Approximate values from a learned model for real and hypothetical materials (not first-principles results):

Calculations on the sulfur–tungsten anti-site defect pair in tungsten disulphide (R3m, no. 160) (charge: 0) with ML-r2SCAN+rVV10 yield a formation energy of a close antisite pair of 9.77 eV.
Calculations on Pt and Ca on each other's sites in Ca5LaPt6 (Cmmm) (charge: 0) with ML-r²SCAN yield a formation energy of a close antisite pair of 3.25 eV.
With ML-r²SCAN, we obtain for the lead–ruthenium anti-site defect pair in Pb2RuS4 (P2_1/c, no. 14) (charge: 0) a formation energy of a close antisite pair of 2.32 eV.
With ML-r²SCAN, we obtain for Sr and Rb on each other's sites in Rb2SrO2 (Pbcn) (charge: 0) a formation energy of a close antisite pair of 0.58 eV.